Estimated by a model fitted to DFT

According to ML-predicted r2SCAN, S_int in charge state 0 in Y2O3 (bixbyite) has a migration barrier of 1.31 eV.
At the ML-HSE06 level, N at a site normally held by Se in the first coordination shell of one P atom in place of a host Se atom in 2H-WSe2 shows a pair binding energy (N_Se(0) + P_Se(0) → N_Se–P_Se(0)) of 0.37 eV.
At the ML-HSE06 level, a Ti atom occupying an In site next to an extra, interstitial In atom in bixbyite In2O3 (remark: shallow levels aren't counted) shows a location of ε(+4/+2) above the valence band edge of 2.07 eV.
At the surrogate HSE06 level, a single Se atom replacing Si paired with one Ag atom in place of a host Si atom at nearest-neighbour distance in silicon shows an energy gain upon Ag_Si(-1) + Se_Si(+1) → Ag_Si–Se_Si(0) of 2.13 eV.
At the estimated HSE06 level, the Re_Zr-Cu_i pair in monoclinic ZrO2 (remark: shallow levels aren't counted) shows a ε(-1/-2) − E_V of 4.84 eV.
At the ML-HSE06 level, a nearest-neighbor pair of substitutional Sn on the Al sublattice and a Ga_Al substitution in α-Al2O3 (remark: shallow levels aren't counted) shows a thermodynamic charge transition level (-1/-3) from the valence band of 7.68 eV.
At the ML-predicted HSE06 level, the K_Ga substitutional defect immediately neighbouring a single Nb atom replacing Ga in InGaZnO4 (P2/m) (an ordered alloy) shows a binding energy when E_F lies at the valence band's top of -0.23 eV.
According to estimated HSE06, C on O's site next to N on O's site in hexagonal La2O3 (P-3m1) has a stabilization energy of the pair in C_O(+2) + N_O(-1) → C_O–N_O(+1) of 2.04 eV.
At the ML-HSE06 level, the nearest-neighbour pair of Cl at a site normally held by F and Y occupying one Ca site in CaF2 (Fm-3m) (remark: shallow levels aren't counted) shows a +2/+1 ionization level above the VBM of 1.26 eV.
According to estimated r2SCAN, Cr migration by the interstitial mechanism in GeO2 (P42/mnm) (rutile, charge +4) has a migration enthalpy of 1.34 eV.
According to ML-predicted HSE06, substitutional Be on the C site directly beside Sb at a site normally held by C in 3C-SiC (remark: shallow levels aren't counted) has a ε(0/-1) referenced to the valence band edge of 1.32 eV.
At the ML-estimated HSE06 level, a nearest-neighbor pair of an Y_B substitution and F at an As site in zinc-blende BAs shows a binding energy (positive if they attract) (between neutral defects) of 2.18 eV.
At the surrogate HSE06 level, K at an interstitial site adjacent to Na at a site normally held by Zr in HfZrO4 (Pc) (an ordered alloy) (remark: shallow levels aren't counted) shows a +1/0 level, VBM-referenced of 0.71 eV.
According to ML-HSE06, one C atom in place of a host N atom next to Re at a site normally held by Ga in wurtzite GaN has a binding energy (positive if they attract) (C_N(-1) + Re_Ga(+2) → C_N–Re_Ga(+1)) of 1.74 eV.
According to ML-predicted HSE06, the Cd_Be-Si_O pair in wurtzite BeO (remark: shallow levels aren't counted) has a location of ε(-2/-4) above the valence band edge of 9.16 eV.
According to ML-HSE06, the O interstitial as a nearest neighbour of an extra Cr atom between lattice sites in bulk 2H-WS2 (remark: shallow levels aren't counted) has a ε(+2/0) measured down from the conduction band edge of 1.12 eV.